# Approximate values from a learned model for known or invented materials (not simulated directly)

Formula, Space group, Functional, Remark, Result
a-SiO2 with a crystalline Mo3VC4 metal gate, -, ML-r2SCAN meta-GGA, a learned potential made the glass, unrelaxed W_ad 0.4 J m⁻²
V6CaRb4O18, R3c, ML-r2SCAN meta-GGA, -, CBM effective mass 11 m_e